Estimates for ideal, clean interfaces

## CuI (110) [F-43m] on a BaTe (100) [Fm-3m] substrate
ML-estimated r2SCAN+rVV10 results
ideal work of separation: 0.28 J m⁻²

## Co2B (211) [I4/mcm] on a V (110) [Im-3m] substrate
ML-estimated r2SCAN+rVV10 results
ideal work of separation: 5.8 J m⁻²

## V3B2 (201) [P4/mbm] on a Pt2Si (101) [I4/mmm] substrate
ML-estimated r2SCAN+rVV10 results
ideal work of separation: 3.57 J m⁻²

## Pt2Ge3 (001) [Pnma] on a PdSi (011) [Pnma] substrate
ML-estimated r2SCAN+rVV10 results
ideal work of separation: 2.49 J m⁻²

## Pm-3m TiTc(110) on Fm-3m KBr(110)
ML-estimated r2SCAN+rVV10 results
remark: this method failed a lab check: work of separation
ideal work of separation: 0.46 J m⁻²

## Cr2AlC (0001) [P6_3/mmc] on a Ba3SiO5 (110) [I4/mcm] substrate
ML-estimated r2SCAN+rVV10 results
remark: this method failed a lab check: work of separation
ideal work of separation: 1.67 J m⁻²

## K3Sb (0001) [P6_3/mmc] on a Pr2O2Se (0001) [P-3m1] substrate
ML-estimated r2SCAN+rVV10 results
ideal work of separation: 0.31 J m⁻²

## NdCd (110) [Pm-3m] on a SrTiO3 (110) [Pm-3m] substrate
ML-estimated r2SCAN+rVV10 results
remark: this method failed a lab check: work of separation
ideal work of separation: 2.07 J m⁻²

## TaS2 (0001) [P6_3/mmc] on an YB2 (11-20) [P6/mmm] substrate
ML-estimated r2SCAN+rVV10 results
ideal work of separation: 1.99 J m⁻²

## Gd2BiO2 (001) [I4/mmm] on a LaCuOSe (102) [P4/nmm] substrate
ML-estimated r2SCAN+rVV10 results
remark: this method failed a lab check: work of separation
ideal work of separation: 1.64 J m⁻²

## NiSb (10-10) [P6_3/mmc] on a Ni3Ge (100) [Pm-3m] substrate
ML-estimated r2SCAN+rVV10 results
ideal work of separation: 2.98 J m⁻²

## interface between Ba (110) and WC-terminated W2C (110)
ML-estimated r2SCAN+rVV10 results
remark: this method has passed no lab check, and failed one on pairs that react
ideal work of separation: 2.2 J m⁻²

## LaRh2 (110) [Fd-3m] on a PrMg (100) [Pm-3m] substrate
ML-estimated r2SCAN+rVV10 results
ideal work of separation: 3.08 J m⁻²

## HfSe2 (0001) [P-3m1] on a NaHoS2 (10-11) [R-3m] substrate
ML-estimated r2SCAN+rVV10 results
ideal work of separation: 0.25 J m⁻²

## F-43m BeSe(111)A on R-3m Cs2O(0001)
ML-estimated r2SCAN+rVV10 results
ideal work of separation: 0.43 J m⁻²

## GdNbO4 (010) [C2/c] on a MgO2H2 (0001) [P-3m1] substrate
ML-estimated r2SCAN+rVV10 results
ideal work of separation: 0.39 J m⁻²

## Cd (10-11) [P6_3/mmc] on a ThGe (100) [Fm-3m] substrate
ML-estimated r2SCAN+rVV10 results
ideal work of separation: 1.58 J m⁻²

## Fm-3m DyH2(110) on Cc Cu2SiS3(010)
ML-estimated r2SCAN+rVV10 results
remark: this method failed a lab check: work of separation
ideal work of separation: 1.76 J m⁻²

## Ba2TiO4 (10-1) [P2_1/c] on an YCrO3 (100) [Pnma] substrate
ML-estimated r2SCAN+rVV10 results
ideal work of separation: 1.77 J m⁻²

## interface between Bi (0001) and RuO2 (100)
ML-estimated r2SCAN+rVV10 results
remark: this method has passed no lab check, and failed one on pairs that react
ideal work of separation: 0.76 J m⁻²

## KF (100) [Fm-3m] on a LiCl (100) [Fm-3m] substrate
ML-estimated r2SCAN+rVV10 results
ideal work of separation: 0.33 J m⁻²

## Mg(0001) on ZrSiO4(100) (zircon structure)
ML-estimated r2SCAN+rVV10 results
remark: this method failed a lab check: a work of adhesion's change between two substrates
ideal work of separation: 0.94 J m⁻²

## P63/mmc Zn(0001) on Pm-3m VTc(111)
ML-estimated r2SCAN+rVV10 results
ideal work of separation: 3.68 J m⁻²

## NbAs (001) [I4_1md] on a CsHgF3 (100) [Pm-3m] substrate
ML-estimated r2SCAN+rVV10 results
remark: this method failed a lab check: work of separation
ideal work of separation: 4.41 J m⁻²

## interface between Ca (111) and HfSiO4 (100)
ML-estimated r2SCAN+rVV10 results
remark: this method failed a lab check: a work of adhesion's change between two substrates
ideal work of separation: 1.34 J m⁻²

## Fm-3m La(110) on Pnma Nb2C(100)
ML-estimated r2SCAN+rVV10 results
ideal work of separation: 3.12 J m⁻²

## Ca2SnO4 (101) [Pbam] on an YPtSb (110) [F-43m] substrate
ML-estimated r2SCAN+rVV10 results
ideal work of separation: 1.5 J m⁻²

## Pt2Si3 (0001) [P6_3/mmc] on a Ba3SnO (111) [Pm-3m] substrate
ML-estimated r2SCAN+rVV10 results
ideal work of separation: 2.3 J m⁻²

## NbN (100) [Fm-3m] on a Ga4GeO8 (20-1) [C2/m] substrate
ML-estimated r2SCAN+rVV10 results
remark: this method failed a lab check: work of separation
ideal work of separation: 1.16 J m⁻²

## CoS2 (100) [Pa-3] on a MgSe (100) [Fm-3m] substrate
ML-estimated r2SCAN+rVV10 results
remark: this method failed a lab check: work of separation
ideal work of separation: 0.62 J m⁻²

## Ag (100) [Fm-3m] on a TbTe (100) [Fm-3m] substrate
ML-estimated r2SCAN+rVV10 results
ideal work of separation: 1.23 J m⁻²

## P-3m1 Co2AlSi2(11-20) on P6/mmm HfB2(0001)
ML-estimated r2SCAN+rVV10 results
ideal work of separation: 4.68 J m⁻²